Crystal	Symmetry	Functional	Remark	Result
RuZn$_{2}$La$_{3}$Ca$_{3}$O$_{12}$	Cm	ML-DFT-r2SCAN	-	magnetisation 0.01 T
Mo$_{3}$W$_{4}$Al$_{2}$	P$\bar{3}$m1	ML-DFT-r2SCAN	-	elastic constant (C13) 160 GPa
C$_{12}$H$_{14}$Cl$_{2}$O$_{3}$S$_{3}$	P$\bar{1}$	ML-r2SCAN+rVV10 shifted to the HSE06 gap	-	Abbe number 16
PdFe$_{2}$Zr	I4/mmm	ML-DFT-r2SCAN	-	resistivity times mean free path 12 ×10⁻¹⁶ Ω m²
Ir$_{3}$Pd$_{5}$	Pmm2	ML-DFT-r2SCAN	-	interband ε2 (5 eV) 4.6
Hf3SnO8	Immm	ML-DFT-HSE06	-	reflectance below the gap 0.11
Pd$_{5}$Ir$_{4}$	I4/mmm	ML-DFT-r2SCAN	-	spin polarisation at Fermi level -3 %
a-Sn$_{0.72}$Al$_{0.22}$Ga$_{0.05}$Si$_{0.01}$O$_{1.865}$	-	ML-r2SCAN with HSE06's shift	a learned potential made the glass; this method failed a lab check	refractive index at 633 nm 1.99